{"formula": "monoclinic V8Ni9Rh9", "sg": "P2/m, monoclinic", "xc": "ML-r²SCAN", "bulk modulus B_0 [GPa]": 242}
{"formula": "a-In0.6Sc0.4O1.5 on monolayer MoTe2", "xc": "ML-r2SCAN with hybrid band edges", "remark": "a learned potential made the glass; this method failed a lab check", "conduction band lineup (In0.6Sc0.4O1.5 measured from MoTe2) [eV]": 0.1}
{"formula": "trigonal NaHo9Si6O26", "sg": "P3, trigonal", "xc": "ML-r²SCAN", "remark": "4f levels left out", "predicted energy gap [eV]": 5.4}
{"formula": "tetragonal Li4CaTe3O12", "sg": "I-42d, tetragonal", "xc": "ML-r²SCAN", "predicted energy gap [eV]": 3.0}
{"formula": "hexagonal K5La3Cl12", "sg": "P-62m, hexagonal", "xc": "ML-r2SCAN+U+rVV10", "plasma frequency [eV]": 0.6}
{"formula": "Sr(111)–BaO-terminated BaTiO3(001) interface", "xc": "ML-r2SCAN+rVV10", "remark": "this method failed a lab check", "work of separation [J m-2]": 0.8}
{"formula": "triclinic MnSb2F12", "sg": "P-1, triclinic", "xc": "ML-r2SCAN+U+rVV10", "remark": "without LO-TO splitting", "highest phonon wavenumber at q = 0 (without LO–TO splitting) [cm⁻¹]": 692}
{"formula": "BaWO3F2", "sg": "Ama2", "xc": "ML-HSE", "ε_∞": 2.9}
{"formula": "monoclinic Lu2ZrN3", "sg": "P2/m, monoclinic", "xc": "ML-r2SCAN+rVV10", "predicted energy gap [eV]": 0.0}
{"formula": "monolayer MoSe2 on ZrC(100)", "xc": "ML-r2SCAN+rVV10 with HSE06 band edges", "remark": "this method failed a lab check", "electron Schottky barrier [eV]": 0.3}
{"formula": "RbFeCl4", "sg": "I41/a", "xc": "ML-r2SCAN and r2SCAN+rVV10", "ε_∞": 2.8}
{"formula": "microcline (KAlSi3O8)", "xc": "ML-r²SCAN", "enthalpy of formation [eV/atom]": -3.0}
{"formula": "orthorhombic C15H6CuN7S", "sg": "Pmn21, orthorhombic", "xc": "ML-r2SCAN+rVV10", "predicted energy gap [eV]": 0.8}
{"formula": "triclinic La2YB3N6", "sg": "P-1, triclinic", "xc": "ML-r²SCAN", "remark": "without LO-TO splitting", "highest phonon wavenumber at q = 0 (without LO–TO splitting) [cm⁻¹]": 1375}
{"formula": "tetragonal tricalcium disilicate (Ca3Si2O7)", "sg": "I4/mmm, tetragonal", "case": "(001) surface, from the bulk band edges", "xc": "ML-r²SCAN", "ionization potential (IP) [eV]": 4.1}
{"formula": "cubic ThO2(110)/trigonal CaMg2Sb2(0001) junction", "xc": "ML-r2SCAN+rVV10 with HSE06 band edges", "valence band lineup (ThO2 measured from CaMg2Sb2) [eV]": -4.2}